| Compound | Theory | Remark | Estimated optical gap E_opt from Tauc extrapolation [eV] |
|---|---|---|---|
| amorphous Si81B14Zr5 oxynitride with 25% N | ML-r2SCAN with HSE06's shift | a learned potential made the glass; this method failed a lab check | 4.73 |
| glassy Ag₂₄Te₃₉Se₃₇ | ML-r2SCAN with HSE06's shift | a learned potential made the glass; this method failed a lab check | 0.43 |
| glassy 36.2Al₂O₃-17.7B₂O₃-30.8SiO₂-15.4CaO (mol%) | ML-r2SCAN with HSE06's shift | a learned potential made the glass; this method failed a lab check | 6.51 |
| glassy Ga₂₈As₁₀Si₁₁Te₅₁ | ML-r2SCAN with HSE06's shift | a learned potential made the glass; this method failed a lab check | 1.02 |